Estimated by a model fitted to DFT

compound	symmetry	case	method	remark	result
β-Ga2O3	C2/m	F on O's site next to Ta on Ga's site	ML-HSE06	shallow levels aren't counted	double donor level (+/2+) below E$_c$ 0.91 eV
rutile TiO2	P42/mnm	Na on Ti's site next to interstitial Cr	ML-HSE06	-	binding energy for neutral defects (positive means attraction) 6.17 eV